Machine-learning estimates, not calculations

{"compound": "germanium", "system": "Mn-N pair (Mn_i–N_Ge)", "method": "ML-predicted HSE", "binding energy for neutral defects (energy cost of separating the pair) [eV]": 2.06}
{"compound": "magnesia", "system": "H-Sr pair (H_i–Sr_Mg)", "method": "estimated HSE", "binding energy for Sr_Mg^0 + H_i^1+ -> (Sr_Mg-H_i)^1+ (energy cost of separating the pair) [eV]": 0.21}
{"compound": "zinc-blende silicon carbide", "system": "O-Be pair (O_C–Be_Si)", "method": "ML-estimated HSE", "binding energy for Be_Si^2- + O_C^2+ -> (Be_Si-O_C)^0 (energy cost of separating the pair) [eV]": 3.46}
{"compound": "diamond cubic Si", "space_group": "Fd-3m", "system": "C on Si's site next to Pd on Si's site", "method": "ML-estimated HSE", "binding energy for C_Si^0 + Pd_Si^1- -> (C_Si-Pd_Si)^1- (energy cost of separating the pair) [eV]": 0.52}
{"compound": "α-quartz germania", "space_group": "P3121", "system": "La-Cl pair (La_Ge–Cl_O)", "method": "surrogate HSE", "binding energy for Cl_O^1+ + La_Ge^1- -> (Cl_O-La_Ge)^0 (energy cost of separating the pair) [eV]": 1.46}
{"compound": "aluminum nitride", "system": "Na-Br pair (Na_Al–Br_N)", "method": "estimated HSE", "binding energy for neutral defects (energy cost of separating the pair) [eV]": 8.62}
{"compound": "indium(III) phosphide", "system": "C-Be pair (C_P–Be_In)", "method": "ML-HSE", "binding energy for Be_In^1- + C_P^1- -> (Be_In-C_P)^2- (energy cost of separating the pair) [eV]": -0.63}
{"compound": "rutile titania", "space_group": "P42/mnm", "system": "Fe-Mg pair (Fe_i–Mg_Ti)", "method": "ML-predicted HSE", "binding energy for Mg_Ti^1- + Fe_i^3+ -> (Mg_Ti-Fe_i)^2+ (energy cost of separating the pair) [eV]": 0.72}